Surrogate-model predictions

{"compound": "diamond-cubic Ge", "system": "C_Ge-W_Ge complex", "method": "ML-predicted HSE06", "binding energy in the neutral charge state [eV]": 0.46}
{"compound": "zinc-blende GaSb", "system": "Ti on Ga's site next to interstitial Li", "method": "surrogate HSE06", "remark": "shallow levels aren't counted", "ε(+2/0) − E_V [eV]": 0.62}
{"compound": "MgO", "space_group": "Fm-3m", "system": "Ca on the Mg site next to a Zr_Mg substitution", "method": "ML-estimated HSE06", "binding energy of the +1 complex [eV]": 0.07}
{"compound": "HfSiO4", "space_group": "I41/amd", "system": "nearest-neighbor pair of Zr substituting for Hf and Ti replacing a Hf atom", "method": "surrogate HSE06", "association energy for Ti_Hf(-2) + Zr_Hf(-1) → Ti_Hf–Zr_Hf(-3) [eV]": -0.43}
{"compound": "InGaZnO4", "space_group": "P2/m", "system": "Zr on In's site next to a vacancy of In, an ordered alloy", "method": "ML-HSE06", "remark": "shallow levels aren't counted", "energy of the +1/-1 transition below the conduction band bottom [eV]": 1.93}
{"compound": "ceria (CeO2)", "space_group": "Fm-3m", "system": "first-neighbour pair formed by Ge at a site normally held by Ce and an empty O lattice site", "method": "ML-HSE06", "remark": "shallow levels aren't counted", "E_C − ε(+2/0) [eV]": 0.86}
{"compound": "θ-Al2O3", "system": "Se on O's site next to interstitial H", "method": "estimated HSE06", "binding energy (positive if they attract) (Se_O(+2) + H_i(+1) → Se_O–H_i(+3)) [eV]": -0.91}
{"compound": "ZnO", "system": "B on Zn moving with a neighbouring V_Zn carrying total charge -1, wurtzite", "method": "surrogate r2SCAN", "hopping barrier for long-range diffusion [eV]": 2.01}
{"compound": "rutile SnO2", "system": "Re substituting for Sn and one S atom in place of a host O atom side by side", "method": "estimated HSE06", "remark": "shallow levels aren't counted", "E(+5/+3) − E_VBM [eV]": 0.59}
{"compound": "bulk 2H-WSe2", "system": "Be on W's site next to interstitial Cr", "method": "surrogate HSE06", "remark": "shallow levels aren't counted", "transition level below conduction band (-1/-2) [eV]": 0.76}
{"compound": "zinc-blende InP", "space_group": "F-43m", "system": "substitutional S on the P site as a nearest neighbour of Sc at a site normally held by In", "method": "ML-estimated HSE06", "binding energy for E_F pinned at the conduction band's bottom [eV]": 0.1}
{"compound": "2H-MoS2", "space_group": "P63/mmc", "system": "Al-on-Mo substitution in the first coordination shell of Sr on the Mo sublattice", "method": "ML-estimated HSE06", "neutral binding energy [eV]": 1.35}